Estimates, from a fitted model

# ML-estimated average volume per atom [Å³]; ML-estimated thermal conductivity k [W/(cm K)]; ML-estimated θ_D [K]; ML-estimated formation enthalpy [eV/atom]
Pt₂W₃C₀.₉₂N₀.₀₈, 13.59, 0.127, 334, -0.14
SrZr(NbO₄)₂ (#12), 13.52, 0.0193, 427, -3.24
Ba3NbBS7, 25.4, 0.0074, 228, -1.70
CeNi₂Ge, 17.02, 0.109, 250, -0.61
Mg2WS4, 19.33, 0.0299, 326, -1.19
Ba₂LaTa₃O₁₁, 14.52, 0.0152, 371, -3.35
CsPd, 35.5, 0.0194, 107, -0.08
Eu₅Ag₂, 36.9, 0.0366, 133, -0.24